1. Ta3OF5 (#12), at 300 K: ML-r²SCAN+U percent of lattice heat conduction due to interband phonon tunneling 3.5
2. CaHfScIr2 (#119): ML-r2SCAN 44 component of the elastic stiffness tensor in Voigt notation 24.9 GPa